BeCu$_{3}$Sc$_{2}$Se$_{9}$TlTm$_{2}$ (space group Cc); ML-DFT (r2SCAN); m$_{h}$: 1.06 m_0
KPtAuO4 (space group Imma); ML-DFT (r2SCAN); estimated band-gap energy: 1.28 eV
1L SnO in contact with PdBi$_{2}$; ML-r2SCAN+rVV10 with HSE06 band edges (remark: this method failed a lab check); electron barrier height: 1.54 eV
glassy aluminum niobium oxide (Al$_{0.76}$Nb$_{0.24}$O$_{1.74}$); ML-r2SCAN+rVV10 (remark: a learned potential made the glass); E-modulus: 140 GPa
Sc4TeSe3 (space group Cmmm), (010) surface; ML-RPBE; hydrogen adsorption energy calculated with the RPBE functional: 0.10 eV
PbSn$_{x}$Ti$_{1-x}$O$_{3}$ (x = 0.75)/BiAlO$_{3}$ interface, (001) orientation, at the in-plane lattice constant of Sr$_{0.5}$Pb$_{0.5}$Hf$_{0.75}$Ge$_{0.25}$O$_{3}$; an ML model of a dielectric-dependent hybrid+SOC (remark: this method failed a lab check); valence band offset E$_{v}$(PbSn$_{0.75}$Ti$_{0.25}$O$_{3}$) − E$_{v}$(BiAlO$_{3}$): 0.08 eV
Nb$_{2}$AlC on InAlAs$_{2}$ (001); ML-DFT (r2SCAN); interface energy E$_{int}$: 0.60 J m-2
CoLa$_{4}$Pt$_{3}$ (space group Pmmm), neutral Pt vacancy defect, Pt-rich conditions; ML-DFT (r2SCAN); formation energy: 2.21 eV
GeTiW (space group Pnma); ML-DFT (r2SCAN); estimated band-gap energy: 0.00 eV
Si0.625Ge0.375/Si0.34375Ge0.65625 on Si(001); ML-HSE06+SOC (remark: this method failed a lab check); valence band offset E$_{v}$(Si$_{0.625}$Ge$_{0.375}$) − E$_{v}$(Si$_{0.34375}$Ge$_{0.65625}$): -0.30 eV
MgW gate on HfO$_{2}$; ML-DFT (r2SCAN) (remark: a learned potential made the glass; this method failed a lab check); effective work function: 3.31 eV
CsSbTeTh (space group R3m), Mg replacing Sb; ML-r2SCAN+rVV10 with HSE06 band edges (remark: further charges may be stable); acceptor ionization energy (0/−): 0.69 eV
Ca$_{2}$GaN$_{4}$P (space group I$\bar{4}$), Si replacing Ga; ML-DD-RSH-CAM (remark: further charges may be stable); trap level E$_{t}$ − E$_{v}$ (+/0): 4.92 eV
CoMn$_{3}$Ni$_{3}$Si (space group I4/mmm); ML-DFT (r2SCAN); shear modulus: 85 GPa
Ga7WB24O48 (space group P1); ML-hybrid DFT (HSE06); estimated band-gap energy: 2.52 eV
Cmcm SnSe (010)/P4mm BaTiO$_{3}$ (110); ML-r2SCAN+rVV10 with HSE06 band edges; valence band offset E$_{v}$(SnSe) − E$_{v}$(BaTiO$_{3}$): 3.11 eV